Estimates, from a fitted model

Columns: ML-estimated band gap [eV]; ML-estimated highest optical phonon frequency [cm⁻¹]; ML-estimated Debye temperature θ_D [K]
Ni0.1Cu0.9SiTeF = 1.52 558 196
Yb0.97Co0.03Sb2S4 = 1.02 339 216
K3Sm2Cl9 = 5.70 260 198
RbAu0.95Mg0.05Br4 = 1.89 275 104
AlV3O9 = 2.58 1046 447
Sn0.01C0.99 (Fd-3m) = 5.19 1371 2077
KSnCl3 = 3.53 241 168
Rh2Se3 = 0.53 276 302
Cs2GeNi = 1.13 323 105
ZnPSe2.95S0.05 (R-3) = 2.44 488 198
ZrSnTe4 = 0.36 218 170
Cu2GeSe2.46O0.54 = 1.16 543 240
PbMo0.36Te0.64O4 = 3.30 873 252
K6Ce4Ag9O14 = 2.41 563 245
Dy0.92Ho0.08InO3 = 4.03 640 412
Nd4Ge2.3Si0.7S12 = 2.66 496 285
FeI3 = 2.65 214 120
Ba2CoO2Br2 = 3.03 499 221
Ge0.8Si0.2O2 = 5.52 1046 422
Rb6ZnSe4 = 2.66 183 152
Rb4Eu2Cr3Si2Se14 = 0.97 441 173
K3CsGe3Se8 = 2.19 330 151
LaY0.05Bi1.95IO4 = 1.96 507 249
Rb2ZnBi2Se5 = 1.26 216 159